Provenance: each value below was estimated by a machine-learned model emulating the named method, and none was calculated or measured. Some random noise has been added.

Within the estimated DFT-HSE06 approximation, the binding energy (neutral pair from neutral constituents, > 0 is attractive) for a vacancy of Zn next to interstitial Mo in zinc-blende ZnS (F-43m) takes the value 6.01 eV.
[estimated DFT-r2SCAN] The best-site segregation energy (interface minus semiconductor interior) for one cobalt atom in an interstitial position sitting between the Nb2Se3 film and the Si(110) surface (remark: an idealized interface) is -0.9 eV.
Estimated DFT-HSE06 | Sr on Ge's site next to interstitial F in alpha-quartz GeO2 (P3121) | binding energy E$_b$ (neutral defects, energy released on pairing) | 1.7 eV
For a fluorine-on-arsenic substitution complexed with a scandium interstitial in AlAs, we find the estimated DFT-HSE06 binding energy (positive if they attract) (between neutral defects) to be 1.3 eV.
